We used a machine-learned model to estimate what the named method would give for every value below; these are not calculations or measurements. Some random noise has been added.

At the ML-estimated HSE06 level, the pair binding energy (energy of the isolated neutral defects minus that of the neutral pair) for a complex of one Si atom in place of a host W atom and a single H adatom at nearest-neighbour separation in monolayer WSe2 is about 1.5 eV.
If you need the pair binding strength (energy by which the neutral pair lies below its separate neutral constituents) for Br substituting for S with the Fe_i defect as its nearest neighbour in bulk 2H-WS2, ML-estimated HSE06 gives -0.54 eV.
The ML-estimated HSE06 data give the association energy (energy released on pairing, with all species neutral) for the N_O substitutional defect next to Na at an interstitial site in α-Al2O3 as 5.1 eV.
The binding energy (drop in energy from two distant neutral defects to one neutral pair) that ML-estimated HSE06 assigns to a vacancy left by a missing Mg atom adjacent to substitutional Fe on the Mg site in rock-salt MgO is 3.63 eV.
